Machine-learning estimates for known or invented materials (not first-principles results):

| formula | space group | functional | incompressibility [GPa] |
|---|---|---|---|
| BiRh₂Te₃ | P2₁, no. 4 | ML-r²SCAN | 103 |